HfC on top of CdSe(000-1) was studied in ML-r²SCAN, where its interfacial energy per unit area (γ_int) equals 0.1 J m-2.

Within ML-r²SCAN, the (211) surface of TaCr6In (Pm-3) is found to have a work function φ of 4.0 eV.

Within ML-r²SCAN, rhenium in platinum at 700 K is found to have an intergranular segregation free energy of 0.0 eV.

Within ML-r2SCAN with HSE06 band edges, a F atom occupying a S lattice site in IrSbS (Pbca) (optimal growth conditions for forming the defect) (remark: further charges may be stable) is found to have a defect formation energy with EF halfway between the VBM and CBM of 1.7 eV.

Within ML-r2SCAN with HSE06's shift, amorphous Hf65Al26Ti9 oxide (remark: a learned potential made the glass; this method failed a lab check) is found to have an estimated Tauc-plot optical bandgap of 4.4 eV.

the interface of Al0.875Ga0.125As0.75P0.25 with Cd0.4375Zn0.5625S on ZnSe(001) was studied in ML-HSE06 + SOC (remark: this method failed a lab check), where its hole barrier from Al0.875Ga0.125As0.75P0.25 into Zn0.5625Cd0.4375S equals 1.1 eV.

Mo3Pd on a-HfO2 was studied in ML-r²SCAN (remark: a learned potential made the glass; this method failed a lab check), where its eWF equals 4.0 eV.

Within ML-r2SCAN+rVV10, a bilayer of Ta2Te3 (remark: this method failed a lab check) is found to have an ideal work of separation of 0.35 J m-2.

A neutral Se vacancy in Ca2TeSe (R-3m) (at the Se-rich extreme) was studied in ML-r2SCAN+rVV10, where its formation energy equals 5.2 eV.

K3OI(100)/K2Se(111) was studied in ML-r2SCAN+rVV10 with HSE06 band edges, where its hole barrier from K3OI into K2Se equals 0.7 eV.

Antisite Te on the As sublattice in Al3AgAs2Te2 (P-4m2) (optimal growth conditions for forming the defect) was studied in ML-r2SCAN+rVV10 with HSE06 band edges (remark: further charges may be stable), where its defect formation energy with EF halfway between the VBM and CBM equals 0.8 eV.

A La atom occupying a Ca lattice site in Ga6Ca5O14 (Cmc21) (optimal growth conditions for forming the defect) was studied in ML-r2SCAN with HSE06 band edges (remark: further charges may be stable), where its defect formation energy with EF halfway between the VBM and CBM equals -1.0 eV.

ScB2 on top of CdSe(10-10) was studied in ML-r²SCAN, where its interfacial energy per unit area (γ_int) equals 0.4 J m-2.

non-crystalline SiN:H (64 at.% Si, 15 at.% N and 21 at.% H, mass density 2.346 g cm⁻³) was studied in ML-r²SCAN (remark: a learned potential made the glass), where its zero-frequency dielectric constant equals 13.

Within ML-r2SCAN+U, Ba10Mg2Sc2OsTa2W3O30 (Immm) is found to have a static εr of 34.

Within ML-r²SCAN, LaTi on a-Al2O3 (remark: a learned potential made the glass) is found to have an unrelaxed W_sep of 3.1 J m-2.

Within ML-r²SCAN, Pt15Si24Bi (P3m1) is found to have an estimated band-gap energy of 0.0 eV.

a GdSb(100) contact to ScAl3C3(0001) was studied in ML-r2SCAN+rVV10 with HSE06 band edges (remark: this method failed a lab check; 4f levels left out), where its n-SBH equals 0.9 eV.

Within ML-HSE06 + SOC, the interface of In0.1875Al0.125Ga0.6875As with GaAs on InP(110) (remark: this method failed a lab check) is found to have an electron barrier from In0.1875Al0.125Ga0.6875As into GaAs of -0.1 eV.

Within ML-r2SCAN+rVV10, ML PdSe2 contacted by Cu(100) is found to have an unrelaxed work of adhesion of 2.0 J m-2.

Within ML-r²SCAN, Mo10Nb4TaZrHf4 (P-43m) is found to have an E_f of -0.1 eV per atom.

Within ML-r²SCAN, AlIn2F9 (P321) is found to have an E_f of -3.2 eV per atom.

A K atom occupying a Ba lattice site in UBa2As3 (C2/m) was studied in ML-HSE06 (remark: further charges may be stable), where its acceptor ionization energy (-/0) equals 0.1 eV.

Ba4Sr2Zn3As3N3 (P21/m) was studied in ML-HSE06, where its clamped-ion dielectric permittivity ε(∞) equals 7.7.